Machine-learning estimates, not calculations

When a tetragonal Zr$_{2}$Ni (101)/cubic copper (111) junction is calculated with estimated r²SCAN+rVV10, the work of separation is 3.3 J/m².

We ran estimated r²SCAN+rVV10 on a tetragonal Nb$_{3}$B$_{2}$ (110)/cubic sodium (110) junction and found that its work of separation is 1.6 J/m².